ML-r2SCAN predicts that a dilute Co solute in W [Pm-3n] has an enthalpy of solution from the pure element of 0.76 eV.
ML-r2SCAN gives the (010) surface of SrHf(SbO4)2 [C2/m] (from the bulk band edges) an ionisation energy of 7.21 eV.
ML-r²SCAN+rVV10 gives a (10-12)-oriented surface of AsBaCu [P6₃/mmc] a surface energy of 0.81 J m-2.
ML-HSE06 gives S-Si glass (37 at.% Si, balance S) (remark: a learned potential made the glass) an estimated electronic gap not counting tail states of 3.66 eV.